Estimates for ideal, clean interfaces

compound  functional  work of separation [J/m²]
Pm-3m LaPb3(111) on P4/mmm MnPd(110)  estimated r2SCAN+rVV10  2.05